Approximate values from a learned model for materials that may not exist:

intermetallic ReZn5Al [Immm, orthorhombic], (011) surface
functional: ML-DFT-r2SCAN
work function: 4.15 eV

cadmium gallium tin nitride (CdGa2SnN4) [R-3, rhombohedral], (02-21) surface
functional: ML-DFT-r2SCAN
surface energy: 1.60 J/m²

Si0.49Al0.36Ti0.15O1.301N0.346 glass
functional: an ML model of a learned potential
density: 2.78 g/cm³

Mg7Ga8SnTe12S8 [P3m1, trigonal]
functional: ML-HSE06+D3
predicted band gap: 0.55 eV